* S$_{6}$SnSr$_{5}$ [C2/m]: ML-r²SCAN+rVV10 vibrational free energy at 600 K -170 meV atom⁻¹
* amorphous Hf41Al39Si20 oxynitride with 42% N: ML-r²SCAN+rVV10 (remark: a learned potential made the glass) average number of nearest neighbors per cation 4.92